Values estimated by a neural network for real and hypothetical materials.

Calculations on hexagonal Bi₂PdY₆ (P-62m) with ML-r²SCAN+rVV10 yield a Debye temperature of 242 K.
With ML-DFT-r2SCAN, we obtain for tetragonal NiSiSb₂ (P-4m2) a Debye temperature of 271 K.
Calculations on tetragonal AlRh₅Mg (P4/mmm) with ML-DFT-r2SCAN yield a Debye temperature of 377 K.
With ML-DFT-r2SCAN, we obtain for YPd2Ga3 (P6/mmm) a Debye temperature of 348 K.